Machine-learning estimates, not calculations

Within surrogate HSE06 hybrid DFT, Ag on Ga's site next to Cl on O's site in β-Ga2O3 in C2/m is found to have an E$_{b}$ (> 0 is attractive) for neutral pair from neutral constituents of 3.74 eV. S on O's site next to Sc on Zr's site in monoclinic ZrO2 in P21/c was studied in ML-HSE06 hybrid DFT, where its E$_{b}$ (> 0 is attractive) for Fermi level at the host's own trapped hole's level equals 1.23 eV. Within estimated HSE06 hybrid DFT, B$_\text{C}$–Ge$_\text{C}$ in 4H-SiC in P6$_{3}$mc, No. 186 is found to have an E$_{b}$ (> 0 is attractive) for B$_\text{C}^{0}$ + Ge$_\text{C}^{0}$ → (B$_\text{C}$-Ge$_\text{C}$)$^{0}$ of 0.64 eV. Na$_\text{Si}$–Se$_\text{O}$ in α-quartz SiO$_{2}$ was studied in ML-HSE06 hybrid DFT, where its E$_{b}$ (> 0 is attractive) for E$_{F}$ = E$_{v}$ + E$_{g}$/2 equals 3.62 eV. As$_\text{In}$–F$_\text{O}$ in InGaZnO$_{4}$ in P2/m, No. 10 (ordered alloy phase) was studied in ML-estimated HSE06 hybrid DFT, where its E$_{b}$ (> 0 is attractive) for p-type limit, E$_{F}$ = E$_{v}$ equals -0.57 eV. Ca$_\text{In}$–Re$_\text{Ga}$ in CuAu-I ordered In$_{0.5}$Ga$_{0.5}$As (ordered alloy phase) was studied in ML-HSE06 hybrid DFT, where its E$_{b}$ (> 0 is attractive) for Ca$_\text{In}^{-1}$ + Re$_\text{Ga}^{+1}$ → (Ca$_\text{In}$-Re$_\text{Ga}$)$^{0}$ equals 0.31 eV. Within ML-predicted HSE06 hybrid DFT, Ba$_\text{Hf}$–Mg$_\text{Si}$ in HfSiO$_{4}$ in I4$_{1}$/amd, No. 141 is found to have an E$_{b}$ (> 0 is attractive) for Ba$_\text{Hf}^{0}$ + Mg$_\text{Si}^{0}$ → (Ba$_\text{Hf}$-Mg$_\text{Si}$)$^{0}$ of 1.68 eV. Within ML-HSE06 hybrid DFT, Ga$_\text{In}$–Fe$_\text{i}$ in bixbyite In$_{2}$O$_{3}$ is found to have an E$_{b}$ (> 0 is attractive) for Ga$_\text{In}^{0}$ + Fe$_\text{i}^{+3}$ → (Ga$_\text{In}$-Fe$_\text{i}$)$^{+3}$ of 0.51 eV. The complex formed by Mn in an interstitial position and vanadium in an interstitial position in zinc-blende AlAs in F-43m, No. 216 was studied in ML-HSE06 hybrid DFT, where its E$_{b}$ (> 0 is attractive) for Mn$_\text{i}^{+1}$ + vanadium$_\text{i}^{+1}$ → (Mn$_\text{i}$-vanadium$_\text{i}$)$^{+2}$ equals 0.29 eV. Li$_\text{Al}$–Lu$_\text{Al}$ in theta-Al$_{2}$O$_{3}$ in C2/m, No. 12 was studied in ML-estimated HSE06 hybrid DFT, where its E$_{b}$ (> 0 is attractive) for neutral pair from neutral constituents equals 0.48 eV. Cd$_\text{Al}$–Ti$_\text{La}$ in rhombohedral LaAlO$_{3}$ in R-3c, No. 167 was studied in ML-predicted HSE06 hybrid DFT, where its E$_{b}$ (> 0 is attractive) for neutral pair from neutral constituents equals 3.11 eV. Within ML-predicted HSE06 hybrid DFT, Sn$_\text{Sc}$–H$_\text{i}$ in bixbyite Sc$_{2}$O$_{3}$ is found to have an E$_{b}$ (> 0 is attractive) for Sn$_\text{Sc}^{+1}$ + H$_\text{i}^{+1}$ → (Sn$_\text{Sc}$-H$_\text{i}$)$^{+2}$ of -0.24 eV. Within ML-estimated HSE06 hybrid DFT, N$_\text{Ge}$–N$_\text{i}$ in α-Ge is found to have an E$_{b}$ (> 0 is attractive) for neutral pair from neutral constituents of 2.08 eV. Ca$_\text{Zr}$–Y$_\text{Hf}$ in ordered Hf$_{0.5}$Zr$_{0.5}$O$_{2}$ in Pc, No. 7 (ordered alloy phase) was studied in ML-predicted HSE06 hybrid DFT, where its E$_{b}$ (> 0 is attractive) for neutral pair from neutral constituents equals 0.6 eV. Within ML-predicted HSE06 hybrid DFT, V$_\text{Ge}$–Cr$_\text{i}$ in zinc-blende Si$_{0.5}$Ge$_{0.5}$ (ordered alloy phase) is found to have an E$_{b}$ (> 0 is attractive) for V$_\text{Ge}^{0}$ + Cr$_\text{i}^{+1}$ → (V$_\text{Ge}$-Cr$_\text{i}$)$^{+1}$ of 2.01 eV. Interstitial Be next to interstitial Cr in rutile SnO2 in P42/mnm was studied in ML-HSE06 hybrid DFT, where its E$_{b}$ (> 0 is attractive) for Be$_\text{i}^{+2}$ + Cr$_\text{i}^{+3}$ → (Be$_\text{i}$-Cr$_\text{i}$)$^{+5}$ equals -1.62 eV.